Surrogate-model predictions

In on Hf's site next to La on Hf's site in monoclinic HfO2 [P21/c] was studied in ML-HSE (remark: shallow levels aren't counted), where its ε(+1/0) − E$_{v}$ equals 0.35 eV.
Within surrogate HSE, interstitial Be next to interstitial N in wurtzite GaN [P63mc] (remark: shallow levels aren't counted) is found to have an ε(+3/+2) − E$_{v}$ of 0.14 eV.
Within ML-estimated HSE, a complex of a gallium dopant on a zirconium site and a vanadium interstitial in baddeleyite (zirconium(IV) oxide) (remark: shallow levels aren't counted) is found to have an ε(+1/0) − E$_{v}$ of 3.45 eV.
Within ML-predicted HSE, the strontium-nitrogen pair (Sr$_\text{In}$–N$_\text{i}$) in cubic diindium trioxide (remark: shallow levels aren't counted) is found to have an ε(+1/0) − E$_{v}$ of 1.8 eV.
The bismuth-antimony pair (Bi$_\text{Ge}$–Sb$_\text{Si}$) in zinc-blende Si$_{0.5}$Ge$_{0.5}$ (chemically ordered alloy) was studied in ML-predicted HSE (remark: shallow levels aren't counted), where its ε(+2/+1) − E$_{v}$ equals 0.79 eV.
Mn on Hf's site next to interstitial K in HfSiO4 [I41/amd] was studied in estimated HSE (remark: shallow levels aren't counted), where its ε(+1/0) − E$_{v}$ equals 2.03 eV.
Within ML-estimated HSE, the lutetium-vacancy pair (Lu$_\text{Al}$–V$_\text{Al}$) in theta-aluminum(III) oxide (remark: shallow levels aren't counted) is found to have an ε(+1/0) − E$_{v}$ of 0.68 eV.
Within ML-predicted HSE, the tin-nickel pair (Sn$_\text{Si}$–Ni$_\text{i}$) in disilicon dinitride oxide [No. 36] (remark: shallow levels aren't counted) is found to have an ε(+2/+1) − E$_{v}$ of 0.03 eV.
The boron-indium pair (B$_\text{N}$–In$_\text{B}$) in h-boron nitride [No. 194] was studied in estimated HSE (remark: shallow levels aren't counted), where its ε(+3/+2) − E$_{v}$ equals 0.19 eV.
Within ML-estimated HSE, the titanium-gallium pair (Ti$_\text{Ga}$–Ga$_\text{i}$) in zinc-blende gallium(III) antimonide [No. 216] (remark: shallow levels aren't counted) is found to have an ε(+2/+1) − E$_{v}$ of 0.54 eV.
The copper-molybdenum pair (Cu$_\text{W}$–Mo$_\text{W}$) in tungstenite (tungsten(IV) sulfide) [No. 194] was studied in ML-HSE (remark: shallow levels aren't counted), where its ε(-1/-2) − E$_{v}$ equals 0.76 eV.
Within estimated HSE, the niobium-chromium pair (Nb$_\text{Ga}$–Cr$_\text{i}$) in beta-gallium sesquioxide (remark: shallow levels aren't counted) is found to have an ε(+4/+3) − E$_{v}$ of 2.14 eV.